Compound & Space group & Method & Formation energy from the elements [eV atom⁻¹] \\
\hline
BeIBr & Ima2 & ML-r2SCAN+rVV10 & -0.9 \\